Surrogate-model predictions

Formula & Theory & Remark & Result \\
\hline
Pm-3m SrTl(110) on Pna21 BiInO3(010) & ML-r2SCAN+rVV10 & this method failed a lab check: work of separation & work of separation per unit area 1.75 J m⁻² \\
TmIn$_{3}$(110) [Pm$\bar{3}$m]/Lu$_{2}$Si$_{2}$O$_{7}$(010) [C2/m] interface & ML-r2SCAN+rVV10 & this method failed a lab check: work of separation & work of separation per unit area 1.43 J m⁻² \\
W(110) [Pm$\bar{3}$n]/Sc$_{2}$Te$_{3}$(001) [Fddd] interface & ML-r2SCAN+rVV10 & this method failed a lab check: work of separation & work of separation per unit area 1.94 J m⁻² \\
GaN(0001)A [P6$_{3}$mc]/AgScO$_{2}$(0001) [R$\bar{3}$m] interface & ML-r2SCAN+rVV10 & - & work of separation per unit area 1.92 J m⁻² \\
Tc(0001) [P6$_{3}$/mmc]/CoSi$_{2}$(111) [Fm$\bar{3}$m] interface & ML-r2SCAN+rVV10 & - & work of separation per unit area 4.18 J m⁻² \\
SnSb$_{2}$Te$_{4}$(0001) [R$\bar{3}$m]/Rb$_{2}$Te(111) [Fm$\bar{3}$m] interface & ML-r2SCAN+rVV10 & - & work of separation per unit area 0.22 J m⁻² \\
diamond-type C(110)/Al(001) interface & ML-r2SCAN+rVV10 & this method failed its lab check & interface separation energy 4.17 J m⁻² \\
I4/mmm Pt2Si(100) on I41/a BaWO4(001) & ML-r2SCAN+rVV10 & this method failed a lab check: work of separation & work of separation per unit area 0.56 J m⁻² \\
Ir$_{2}$P(110) [Fm$\bar{3}$m]/BiVO$_{4}$(11$\bar{1}$) [C2/c] interface & ML-r2SCAN+rVV10 & this method failed a lab check: work of separation & work of separation per unit area 0.86 J m⁻² \\
PdCu$_{3}$(100) [Pm$\bar{3}$m]/NbN(10$\bar{1}$1) [P$\bar{6}$m2] interface & ML-r2SCAN+rVV10 & - & work of separation per unit area 3.48 J m⁻² \\
Ni$_{2}$B(112)/K(110) interface & ML-r2SCAN+rVV10 & this method has passed no lab check, and failed one on pairs that react & interface separation energy 1.42 J m⁻² \\
SrRuO$_{3}$(010) [Pnma]/ErSb(100) [Fm$\bar{3}$m] interface & ML-r2SCAN+rVV10 & - & work of separation per unit area 2.99 J m⁻² \\
CaAg(010) [Cmcm]/WC(10$\bar{1}$0) [P$\bar{6}$m2] interface & ML-r2SCAN+rVV10 & - & work of separation per unit area 2.28 J m⁻² \\
NiSi$_{2}$(111) [Fm$\bar{3}$m]/LaGa$_{2}$(0001) [P6/mmm] interface & ML-r2SCAN+rVV10 & - & work of separation per unit area 2.61 J m⁻² \\
Mo$_{5}$Si$_{3}$(110) [I4/mcm]/CdS(110) [F$\bar{4}$3m] interface & ML-r2SCAN+rVV10 & this method failed a lab check: work of separation & work of separation per unit area 2.04 J m⁻² \\
Co$_{2}$Si(100) [Pnma]/LaSb(100) [Fm$\bar{3}$m] interface & ML-r2SCAN+rVV10 & - & work of separation per unit area 2.63 J m⁻² \\
YVO$_{4}$(110)/K(110) interface & ML-r2SCAN+rVV10 & this method failed a lab check: a work of adhesion's change between two substrates & interface separation energy 0.71 J m⁻² \\
SrZn$_{2}$P$_{2}$(10$\bar{1}$1) [P$\bar{3}$m1]/PrOI(001) [P4/nmm] interface & ML-r2SCAN+rVV10 & - & work of separation per unit area 0.24 J m⁻² \\
Pmn21 WTe2(001) on Im-3m Ta(110) & ML-r2SCAN+rVV10 & - & work of separation per unit area 1.68 J m⁻² \\
PdHg(101) [P4/mmm]/Ni$_{3}$S$_{2}$(10$\bar{1}$1) [R32] interface & ML-r2SCAN+rVV10 & - & work of separation per unit area 1.4 J m⁻² \\
Pm-3n V3Si(111) on P4/mmm NbRu(110) & ML-r2SCAN+rVV10 & - & work of separation per unit area 4.66 J m⁻² \\
Ti$_{3}$Al(0001) [P6$_{3}$/mmc]/BiO$_{2}$(100) [C2/c] interface & ML-r2SCAN+rVV10 & this method failed a lab check: work of separation & work of separation per unit area 6.72 J m⁻² \\
In(001) [I4/mmm]/NaF(100) [Fm$\bar{3}$m] interface & ML-r2SCAN+rVV10 & this method failed a lab check: work of separation & work of separation per unit area 0.29 J m⁻² \\
PtSb(10$\bar{1}$1) [P6$_{3}$/mmc]/TiGe$_{2}$(010) [Fddd] interface & ML-r2SCAN+rVV10 & - & work of separation per unit area 2.17 J m⁻² \\